This document contains no calculations or measurements, only machine-learned estimates of what each named method would give. Some random noise has been added.

The estimated HSE06 data give the defect-pair binding energy for Hf substituting for Sn in the first coordination shell of a vacant Sn site in SnO2 (remark: all defects neutral) as about -0.52 eV.
The estimated HSE06 number for the pair binding energy (energy of the isolated neutral defects minus that of the neutral pair) of the nearest-neighbour configuration of Cl on the Se sublattice and Cd substituting for Zn in ZnSe (F-43m) is 0.9 eV.
[estimated HSE06] The pairwise binding energy for the Cl_O substitutional defect and an extra W atom between lattice sites on neighbouring sites in bixbyite Sc2O3 (remark: all defects neutral) is -0.7 eV.
[estimated HSE06] The pair binding energy (energy of the isolated neutral defects minus that of the neutral pair) for Sn on the Ge sublattice paired with substitutional vanadium on the Ge site at nearest-neighbour distance in Ge (Fd-3m) is about -0.1 eV.
Note that the estimated HSE06 pair binding strength (energy by which the neutral pair lies below its separate neutral constituents) for the 1NN complex of the Sr-on-Zn substitution with one Au atom in an interstitial position in wurtzite ZnO is 0.4 eV.
With estimated HSE06, the complex binding energy (sum of the two neutral formation energies minus that of the neutral pair) for a vacancy on the O sublattice paired with La occupying one Ti site at nearest-neighbour distance in anatase TiO2 is 3.16 eV.
Within estimated HSE06, the binding energy (drop in energy from two distant neutral defects to one neutral pair) for the nearest-neighbour pair of Fe occupying one Ga site and a single B interstitial in InGaAs2 comes to 1.5 eV.
We report the estimated HSE06 pair binding energy (energy of the isolated neutral defects minus that of the neutral pair) for interstitial Ta in the first coordination shell of one F atom in an interstitial position in Ga2O3 (C2/m) as about 4.3 eV.
In the case of the Zn interstitial trapped by the vacancy-dopant cluster Bi2V in silicon (remark: all defects neutral), the incremental interstitial binding energy from estimated HSE06 is about 3.7 eV.
Within the estimated HSE06 approximation, the total cluster binding energy for the vacancy-centred BiC3V cluster in silicon (remark: all defects neutral) takes the value 4.0 eV.
If estimated r2SCAN is used for Ti5Si3 on Ge(110) with the Li_i defect at the interface (remark: an idealized interface), the resulting segregation energy is about -0.5 eV.
If you need the pairwise binding energy for the centre in GaN resulting from the capture of Au at an interstitial site by an empty N lattice site (remark: all defects neutral), estimated HSE06 gives 5.36 eV.
If estimated r2SCAN+rVV10 is used for Ru(0001) on Sr-ended orthorhombic perovskite-type SrSnO3(010) with 6.1 F atoms per square nanometre between them (remark: this method failed a lab check: a work of adhesion's change between two substrates), the resulting relaxed interfacial work of separation is about 1.1 J/m2.
With exchange and correlation described by estimated HSE06, the defect binding energy (pair and separate parts all uncharged, positive means bound) for the nearest-neighbour configuration of an extra Pt atom between lattice sites and H at an interstitial site in cubic BN is about 3.1 eV.
The impurity-modified work of separation obtained with estimated r2SCAN for Cu(001) bonded to rock salt-type TaN(001) with 12.5 atoms/nm² of N in between (remark: not checked against measurements) is about 1.32 J/m2.
If estimated r2SCAN is used for C on a host lattice site in the interfacial region of amorphous Lu2O3/Ge(001) (remark: an idealized interface; a learned potential made the glass), the resulting segregation energy (energy change on moving the dopant from inside the semiconductor to its most stable interface site) is about -1.1 eV.
